Surrogate-model predictions

At the ML-predicted r2SCAN+rVV10 level, I-42d CuAlSe2(101) on P63/mmc AgAlO2(10-10) shows a separation work of 1.05 J m-2.

At the ML-predicted r2SCAN+rVV10 level, the platinum diselenide (0001) (P3̄m1)/gallium phosphide (111)B (F4̄3m) interface (remark: this method failed a lab check: work of separation) shows a separation work of 0.52 J m-2.

At the ML-predicted r2SCAN+rVV10 level, Cmcm ZrSi(001) on Pm-3m ScRh3(111) shows a separation work of 4.02 J m-2.

According to ML-predicted r2SCAN+rVV10, a nickel monoaluminide (110) coating on scandium disilicate (110) (thortveitite type) (remark: this method failed a lab check: a work of adhesion's change between two substrates) has an ideal work of separation (W_sep) of 0.78 J m-2.

At the ML-predicted r2SCAN+rVV10 level, P-3m1 Ag2F(01-11) on P4/nmm BaHCl(101) (remark: this method failed a lab check: work of separation) shows a separation work of 1.13 J m-2.

According to ML-predicted r2SCAN+rVV10, a cobalt(0001) coating on rhenium diboride (101̄0) (rhenium diboride type) (remark: this method has passed no lab check, and failed one on pairs that react) has an ideal work of separation (W_sep) of 4.6 J m-2.

At the ML-predicted r2SCAN+rVV10 level, the tantalum hemicarbide (011̄1) (P3̄m1)/NdPt₂(110) (Fd3̄m) interface shows a separation work of 3.47 J m-2.

At the ML-predicted r2SCAN+rVV10 level, the dinickel boride (101) (I4/mcm)/tungsten monoboride (001) (I4₁/amd) interface shows a separation work of 4.55 J m-2.